ML-DFT-r2SCAN gives the (100) surface of ZnGa2S4 (space group I-4) a surface energy γ of 0.63 J/m2.
ML-DFT-r2SCAN predicts that Pa3Tc2CoSn3 (space group #189) has an estimated electronic band gap of 0.00 eV.
ML-DFT-r2SCAN gives the La3Ni3AlSi2 (30-31) surface (space group #189) a work function Φ of 3.06 eV.
ML-DFT-r2SCAN gives NiCu5Ir2 (space group Pbam) an estimated electronic band gap of 0.00 eV.
ML-r2SCAN+rVV10 gives a neutral As-site vacancy in K3In2As3 (space group #64) (As-rich) an energy of formation of 2.15 eV.
ML-r2SCAN on a learned potential's paths predicts that N migration by the vacancy mechanism in W3N2 (space group R-3m) (path: the easiest) has a migration energy of 2.69 eV.
ML-DFT-r2SCAN predicts that YFeRuW6C6 (space group #111) has an incompressibility of 285 GPa.
ML-r2SCAN on a learned potential's paths predicts that Ag diffusing interstitially in Ag3Si2 (space group #213) (path: the easiest) has a migration energy of 0.10 eV.
ML-r2SCAN+rVV10 gives the TiOCl bilayer (remark: this method failed a lab check) a separation work of 0.223 J/m2.
ML-r2SCAN+rVV10 predicts that RbErS2(10-11) covered by V2AlC(0001) (remark: this method failed a lab check) has an interface separation energy of 1.24 J/m2.
ML-r2SCAN+rVV10 gives ZnV2O6(201) covered by YAlO3(100) (remark: this method failed a lab check) an interface separation energy of 1.28 J/m2.
ML-DFT-r2SCAN predicts that AgYS2 (space group #156) has an ε(0) of 14.1.
ML-DFT-r2SCAN gives amorphous Ta–Si–Y–O–N (22.9 at.% Ta, 6 at.% Si, 2.9 at.% Y, 57.3 at.% O and 10.9 at.% N) (remark: a learned potential made the glass) a formation energy of -2.65 eV per atom.
ML-r2SCAN with hybrid band edges predicts that the a-Ga0.8Si0.2O1.16N0.29/GaN insulator-semiconductor interface (remark: a learned potential made the glass; this method failed a lab check) has a conduction band discontinuity (insulator relative to the semiconductor) of 0.82 eV.
ML-DFT-r2SCAN gives a-SiO2/TaO_x/a-HfO2 (remark: a learned potential made the glass; this method failed a lab check; the HfO2 is largely crystalline) a ΔVth of -0.220 V.
ML-r2SCAN+rVV10 predicts that Ga2HgGe3Se11 (space group #5) has a mean κ_lat at 300 K with no phonon–isotope scattering (r2SCAN phonon BTE) of 0.85 W/mK.
ML-r2SCAN with HSE06's shift predicts that amorphous Ta–La–Ti–O (24 at.% Ta, 3.9 at.% La, 2.1 at.% Ti and 70 at.% O) (remark: a learned potential made the glass; this method failed a lab check) has an estimated Tauc gap of 4.61 eV.
ML-DFT-r2SCAN predicts that Zn5Si13W4 (space group #2) has a ΔHf of -0.04 eV per atom.
ML-DFT-r2SCAN gives Mn3Co3Pd14Pt8 (space group P63/mmc) an incompressibility of 196 GPa.
ML-DFT-r2SCAN gives Hf2WRe3 (space group #148) an elastic shear modulus of 81 GPa.
ML-DFT-r2SCAN predicts that amorphous Ni55B27Co18 (remark: a learned potential made the glass) has a mass density ρm of 8.20 g/cm³.
ML-DFT-r2SCAN gives C2H6OS (space group #14) (remark: without LO-TO splitting) a maximum zone-center phonon frequency (no LO-TO splitting) of 3246 cm^-1.
ML-DFT-r2SCAN gives the (21-31) surface of GdFe3O6 (space group R-3) a surface energy γ of 1.13 J/m2.
ML-DFT-r2SCAN predicts that the La2Ti2Ge3 (100) surface (space group #220) has a surface energy γ of 1.16 J/m2.
ML-DFT-r2SCAN predicts that Sr2Au4Sn3Bi (space group #115) has an elastic shear modulus of 15.0 GPa.
ML-DFT-r2SCAN gives crystalline MoWC2 in contact with a-Al2O3 (remark: a learned potential made the glass) an ideal work of separation with unrelaxed surfaces of 0.96 J/m2.
ML-DFT-HSE06 gives the (01-12) surface of LiTe3O6Cl (space group R-3) (from the bulk band edges) an ionisation energy of 7.43 eV.
ML-r2SCAN+rVV10 gives the TcO3Cl bilayer (remark: this method failed a lab check) a separation work of 0.227 J/m2.
an ML model of a dielectric-dependent hybrid with spin–orbit coupling gives Sr0.5Pb0.5SnO3/KTaO3 on BaSn0.5Ti0.5O3(001) (remark: this method failed a lab check) a valence band offset Ev(first layer) − Ev(second layer) of 0.41 eV.
ML-DFT-r2SCAN predicts that ZrNiCu4 (space group #69) has an estimated electronic band gap of 0.00 eV.
ML-r2SCAN+rVV10 with HSE06 band edges predicts that As on Se's site in GeSe2 (space group Ibam) (in the growth that favours it most) (remark: further charges may be stable) has a formation energy ΔEf with the Fermi level at the center of the bandgap of 1.07 eV.
ML-DFT-r2SCAN gives Co as a dilute alloying solute in Rh (space group #225) a heat of solution ΔH_sol from the pure element of 0.16 eV.